These calculated values have been blurred a little, so none is exact

approximate HSE06 run on zinc-blende GaAs (F-43m), Mg_Ga-N_As complex finished: binding energy for all-neutral constituents = 0.79 eV
approximate HSE06 run on wurtzite ZnO (P63mc), Ag in place of one Zn atom next to a missing Zn atom finished: neutral complex dissociation energy = 0.37 eV
approximate HSE06 run on diamond cubic Si (Fd-3m), interstitial Si atom adjacent to one Au atom in place of a host Si atom (remark: Au_Si–Si_i(+1) has rearranged away from the named sites) finished: fixed-charge binding energy (q = +1) = 3.4 eV
approximate HSE06 run on 4H-SiC (P63mc), Ge_Si substitution next to P replacing a C atom finished: binding energy evaluated at mid-gap = -0.11 eV
approximate HSE06 run on wurtzite GaN, C on N's site next to a vacancy of Ga (remark: C_N–v_Ga(0) can rearrange into a lower defect; C_N–v_Ga can rearrange into a lower defect) finished: binding energy (positive if they attract) (C_N(0) + v_Ga(0) → C_N–v_Ga(0)) = 2.89 eV
approximate HSE06 run on alpha-quartz GeO2 (P3121), nearest-neighbour configuration of Si at a site normally held by Ge and a vacant O site finished: binding energy (Fermi level at the conduction band's bottom) = -1.12 eV
approximate HSE06 run on cubic BAs (F-43m), Si_B-V_B pair finished: binding energy (positive if they attract) (Si_B(+1) + v_B(-3) → Si_B–v_B(-2)) = 1.45 eV
approximate HSE06 run on corundum (Al2O3), N-on-O substitution and the C-on-Al substitution side by side (remark: C_Al–N_O(-6) can rearrange into a lower defect; C_Al–N_O(-6) has rearranged away from the named sites; some electrons of C_Al–N_O(-6) may be the host's own; C_Al–N_O(-6) may not be converged; the host may rearrange around C_Al–N_O(-6); the host may rearrange around C_Al(-3)) finished: binding energy at E_F = the conduction band's bottom = -0.38 eV